We used a machine-learned model to estimate what the named method would give for every value below; these are not calculations or measurements. Some random noise has been added.

At the estimated HSE06 level, the interstitial detachment energy (cost of moving the added interstitial far from the cluster, all species neutral) for the F interstitial bound to the Bi4V cluster in silicon is 0.44 eV.
With estimated HSE06, the neutral complex binding energy for SiGe (F-43m) with the Ta interstitial sitting right next to H occupying one Ge site is 2.6 eV.
In this work, the neutral binding energy (referenced to the two isolated neutral defects, positive if pairing is favoured) for a substitutional Mn atom and the H interstitial in adjacent positions in the silicon lattice at the estimated HSE06 level is 2.3 eV.
For the O_i defect added to the N2V cluster in germanium, the incremental binding energy (separate cluster and interstitial minus the combined complex, all neutral) at the estimated HSE06 level of theory is 2.1 eV.
Applied to the Li_Ge substitutional defect and Mg on the Ge sublattice on neighbouring sites in germanium, estimated HSE06 gives the pairing energy (isolated neutral defects minus neutral pair, positive if bound) as 1.7 eV.
